Surrogate-model predictions for known or invented materials (not first-principles results):

Compound & Symmetry & Functional & Result \\
\hline
YN (100) on Ho$_2$O$_3$ (100) & - & ML-r2SCAN+rVV10 & shortest film–substrate distance 2.2 Å \\
monoclinic SnSb$_2$Se$_6$ & Cm & ML-r2SCAN+rVV10 & atomic volume 28 Å³ per atom \\
orthorhombic Cs$_7$Lu$_2$As$_7$Se$_{17}$ & Pnnm & ML-r2SCAN+rVV10 & phonon free energy F$_{ph}$(50 K) 20 meV/atom \\
monoclinic SrMn$_3$O$_6$ & Cc & ML-r2SCAN+U shifted to the HSE06 gap & photon energy at which the direct absorption coefficient reaches 1 μm⁻¹ 2.5 eV \\
orthorhombic Ba$_{14}$Sr$_7$Co$_{14}$O$_{43}$ & Pmma & ML-r2SCAN+U shifted to the HSE06 gap & photon energy at which the direct absorption coefficient reaches 1 μm⁻¹ 2.2 eV \\
SmNbSi & P4/nmm & ML-r2SCAN & elastic modulus (E) 124 GPa \\
tetragonal Y$_5$NiCu$_4$ & P4/mmm & ML-r2SCAN & imaginary part of the interband dielectric function at 1.5 eV 8 \\
orthorhombic CsRb$_2$PbCl$_5$ & Immm & ML-r2SCAN shifted to the HSE06 gap + spin-orbit coupling & limiting efficiency of a 0.5-micrometre-thick solar cell based on the direct absorption spectrum 3 % \\
NbSi & P213 & ML-r2SCAN & imaginary part of the interband dielectric function at 3 eV 15 \\
orthorhombic Y$_4$Zn$_4$GaNi$_3$ & Cmcm & ML-r2SCAN & reflectivity (550 nm) 56 % \\
Pm-3m KMgF3(100) on P4/nmm ThOSe(001) & - & ML-r2SCAN+rVV10 with HSE06 band edges & conduction band discontinuity ΔE$_c$ (positive if higher in KMgF$_3$) 5.7 eV \\
Zn2Mo3Se8 & P63mc & ML-r2SCAN+U & strongest IR peak position 267 cm^-1 \\